Estimates, from a fitted model

Columns: ML-estimated fundamental band gap [electronvolts]; ML-estimated Debye temperature [K]; ML-estimated thermal conductivity [W m⁻¹ K⁻¹]
Na0.2H0.8PbC2SN3, 3.4 205 1.23
Cu2ZnSn0.4Ge0.6S4, 1.8 330 2.78
Fe1.5Ho1.5Mg0.5SiSe7, 1.1 231 0.97
Sn0.98Co0.02O2, 3.7 547 68
RbI0.9O0.1, 4.2 113 0.72
RbPrTe2, 2.2 170 1.53
Zn0.3Al0.7As0.4S0.6, 2.2 327 3.87
Cu2CdSi0.92W0.08S4, 2.5 300 1.56
Ga2ZrS5, 2.2 286 2.32
NiCu2GeS4, 1.4 329 2.87
Ga1.08In0.92Se3, 2.2 207 1.06
In2SiSe, 1.1 237 4.38
Ca2SSe (P6_3mc), 4.1 356 8.3
GaAuSe2, 1.1 180 1.34
SrTm2Cu2S6, 1.9 280 1.22
ErCd3PSe7, 2.0 187 0.71
TlSm0.2Nd0.8Se2, 1.5 176 0.82
Ce6ZnIn2S13, 2.1 266 1.06
Rb2CdF4, 6.6 254 1.74
Ho0.5Sm0.5N, 1.5 456 5.5
GeCu7N5Br (F-43m), 1.6 311 2.47
Ba0.8Mg0.2Te, 2.7 168 1.32
FeTe0.02Mn0.38Co1.4O4, 1.3 513 5.2
K1.9Na0.1AlH2OF5, 9.0 371 1.28